Values estimated by a neural network

At the ML-r2SCAN+rVV10 level, cubic LaNi2 (100)/hexagonal WC (10-10) (remark: this method failed a lab check) shows a separation work of 3.8 J m⁻².
At the ML-r2SCAN+rVV10 level, cubic ZnGa2O4 (111)/monoclinic HfSe3 (001) (remark: this method failed a lab check) shows a separation work of 0.7 J m⁻².
According to ML-r2SCAN+rVV10, cubic InAs (100)/cubic NbO (110), coincidence cell 3 (remark: this method failed a lab check) has a separation work of 1.7 J m⁻².
According to ML-r2SCAN+rVV10, rhombohedral LaAlO3 (0001)/face-centered cubic Au (110) (remark: this method failed a lab check) has a separation work of 1.0 J m⁻².
According to ML-r2SCAN+rVV10, cubic HfO2 (111)/cubic FeS2 (100) (remark: this method failed a lab check) has a separation work of 1.0 J m⁻².
At the ML-r2SCAN+rVV10 level, Pm-3m ErMg(100) on Fd-3m Ca2Ta2O7(100) (remark: this method failed a lab check) shows a separation work of 2.4 J m⁻².
According to ML-r2SCAN+rVV10, Fd-3m Ti2C(100) on Fd-3m LiGa(111) (remark: this method failed a lab check) has a separation work of 2.0 J m⁻².
At the ML-r2SCAN+rVV10 level, tetragonal ZrAl3 (001)/AgBSe2 (101) [I-42d] (remark: this method failed a lab check) shows a separation work of 1.7 J m⁻².